These calculated values have been blurred a little, so none is exact.

The approximate r2SCAN data give the unrelaxed interfacial separation energy per unit area for a Pt₃Mo/amorphous ZrO₂ gate stack (remark: a learned potential made the glass) as about 2.76 J m-2.
The predicted (+/0) CTL below the CBM for a vacancy of Ge next to interstitial H in rutile GeO2 (P42/mnm) (remark: the host may rearrange around v_Ge–H_i(+1); the host may rearrange around v_Ge–H_i(0); v_Ge–H_i can rearrange into a lower defect), using approximate HSE06, is about 2.5 eV.
When the Ru (202̄1) GB decorated with S on the contracted substitutional site is treated with approximate r2SCAN, the E_seg per defect is -0.71 eV.
Going by approximate HSE06, the dopant segregation energy (interface minus Si bulk) for an interfacial Mg_Ge or Mg_Si defect in the Ge/Si(001) heterostructure (1.69×10¹⁴/cm²) should be -1.0 eV.
Using approximate HSE06, we find that the binding energy (energy released on pairing) for neutral defects for nitrogen-site carbon paired with aluminum-site scandium in 2H-AlN is about 0.65 eV.
In approximate HSE06, the metastable (-/2-) CTL below the CBM associated with interstitial O in β-Si3N4 (P63/m) (remark: the host may rearrange around O_i(-2)) is 3.30 eV.
For C on N's site next to P on Si's site in Si2N2O (Cmc21), approximate HSE06 gives the binding energy (energy released on pairing) for neutral defects as about 4.67 eV.
For In for Si in plane 3 (site 1, with 4 Si as neighbours) at a contact of amorphous Ti0.50Si0.50 on Si, sample 7, we find the approximate r2SCAN (VASP, relaxed) electron barrier height shift to be 0.36 eV.
The value we adopt for the approximate HSE06 migration energy barrier along the [1 0 0] direction of nitrogen hopping between interstitial positions in hafnium zirconium oxide HfZrO₄ (No. 7, ordered ferroelectric, q = -3) is 0.7 eV.
The predicted site energy when replacing a host atom in the third silicon atomic layer, with the main interface site taken as zero for substitutional Te on the Si site at the GaP/Si(001) interface (1.69×10¹⁴/cm²), using approximate r2SCAN, is 0.31 eV.
With exchange and correlation described by approximate HSE06, the (-/2-) CTL above the VBM for a vacancy of Si next to interstitial H in zinc-blende SiGe (F-43m, an ordered alloy) is 0.4 eV.
Note on hafnium-site aluminum paired with hafnium-site strontium in ferroelectric orthorhombic HfO₂ (remark: the host may rearrange around Al_Hf–Sr_Hf(0)): binding energy (energy released on pairing) for neutral defects with approximate HSE06 is 1.12 eV.
Property: (2-/4-) CTL below the CBM; system: beryllium-site boron paired with interstitial hydrogen in wurtzite BeO (remark: B_Be–H_i(-4) may not be converged); approximate HSE06 value: about 1.18 eV.
In approximate HSE06, the binding energy (energy released on pairing) for neutral defects associated with silicon-site arsenic paired with interstitial hydrogen in alpha-quartz SiO₂ (No. 154) is 5.1 eV.
In this work, the energy barrier for three-dimensional migration for oxygen hopping between interstitial positions in gallium phosphide GaP (No. 216, zinc-blende, q = 0) at the approximate HSE06 level is 2.89 eV.
Next is zinc occupying Ge or Si lattice sites at the interface of Si₀.₅Ge₀.₅ on (110)-oriented silicon (1.19×10¹⁴/cm²) (remark: the alloy is an ordered stand-in), where approximate r2SCAN puts the partition energy in Si₀.₅Ge₀.₅ relative to Si at about -0.5 eV.
The approximate r2SCAN+rVV10 functional places the interfacial work of separation for SrGa₂Te₄(010) [Cccm] deposited on SnSb₂Te₄(0001) [R3̄m] at about 0.0 J m-2.
Our approximate HSE06 estimate of the (+/-) CTL above the VBM for oxygen-site nitrogen paired with oxygen-site sulfur in monoclinic HfO₂ (remark: a level of N_O–S_O may be missing) is about 2.46 eV.
